Approximate values: calculated results with some random noise added.

Turning to Fe in place of Ga or In at the interface of In0.5Ga0.5As on InP(001) (1.43×10¹⁴ per cm²), the approximate DFT (r2SCAN) energy of segregation to the interface from within In0.5Ga0.5As amounts to about -0.01 eV.
Modelling P substituting for Ge or Si at the Ge/Si(111) heterointerface (1.95×10¹⁴/cm²) with approximate DFT (r2SCAN), one finds that the E_seg (from bulk Si) is about 0.07 eV.
Estimated pairing energy for (B_C–Cl_C)^-2 formed from B_C^-1 + Cl_C^-1 (> 0 is attractive) for the B_C-Cl_C associate in 4H-silicon carbide (approximate hybrid DFT (HSE06)): about 0.10 eV.
Modelling the Bi_Ge-Sn_Ge associate in germanium with approximate hybrid DFT (HSE06), one finds that the pairing energy for neutral pair from neutral constituents (> 0 is attractive) is about 0.2 eV.
Method: approximate HSE06+SOC; property: hole barrier from In0.6875Al0.3125As into In0.75Ga0.25P; structure: the Al0.3125In0.6875As–Ga0.25In0.75P heterointerface on a (001) InP substrate; value: 0.25 eV.
Going by approximate DFT (r2SCAN), the energy of segregation to the interface from within Si0.5Ge0.5 for N incorporated on Ge or Si sites at the boundary between the Si0.5Ge0.5 layer and the underlying Si(111) (1.95×10¹⁴/cm²) (remark: another sort of site lies lower; the alloy is an ordered stand-in) should be about -0.29 eV.
As for the interface between yttrium monosilicide and silicon(100), with In segregation (remark: this method failed its lab check), the n-SBH with approximate r2SCAN with HSE06 band edges comes out at 0.1 eV.
The approximate hybrid DFT (HSE06) result for the pairing energy for neutral pair from neutral constituents (> 0 is attractive) of the C_O-F_O associate in bixbyite indium oxide (Ia-3) is 0.59 eV.
